Ga2IrCo (110) surface [P4/mmm] by ML-RPBE → adsorption energy of H by RPBE -0.35 eV